Machine-learning estimates, not calculations

estimated HSE06 run on 2H-WSe2 in P63/mmc, Se on W's site next to Ta on W's site finished: E_b for Fermi level at the conduction band minimum (energy released on pairing) = -0.38 eV
surrogate HSE06 run on beta-Ga₂O₃, C–N complex (Cᵢ–N_O) finished: E_b for N_O× + Cᵢ•• -> (N_O–Cᵢ)•• (energy released on pairing) = 1 eV
estimated HSE06 run on rutile O₂Sn, Zn–Sr complex (ZnSn–SrSn) finished: E_b for Sr_Sn′′ + Zn_Sn′′ -> (Sr_Sn–Zn_Sn)′′′′ (energy released on pairing) = -1.36 eV
ML-HSE06 run on α-quartz O₂Si, Y–C complex (YSi–CO) finished: E_b for neutral pair from neutral constituents (energy released on pairing) = 2.79 eV
ML-HSE06 run on zinc-blende InP in F-43m, Mg–Ga complex (MgIn–GaP) finished: E_b for Ga_P× + Mg_In′ -> (Ga_P–Mg_In)′ (energy released on pairing) = 0.24 eV
ML-predicted HSE06 run on baddeleyite-type HfO₂, Ta–K complex (TaHf–KHf) finished: E_b for Fermi level at the host's own trapped hole's level (energy released on pairing) = 0 eV
ML-HSE06 run on α-Al₂O₃, C–Ge complex (Cᵢ–Ge_Al) finished: E_b for Ge_Al• + Cᵢ× -> (Ge_Al–Cᵢ)• (energy released on pairing) = 0.51 eV
ML-estimated HSE06 run on monoclinic O₂Zr, N–Al complex (Nᵢ–Al_Zr) finished: E_b for neutral pair from neutral constituents (energy released on pairing) = 2.89 eV